Properties predicted by machine learning for known or invented materials.

[ML-r2SCAN] calcium zirconium titanium oxide (CaZrTi2O7) (P-1): hole mass = 4.2 m_e
[ML-r2SCAN+rVV10] LiIn2PSe2 (I-4m2): hole mass = 0.80 m_e
[ML-r2SCAN] ordered Na0.5Li0.5AlPd3O8 (P1): hole mass = 6.0 m_e
[ML-r2SCAN] calcium tantalum oxide (Ca2Ta2O7) (Cmc2_1): hole mass = 3.3 m_e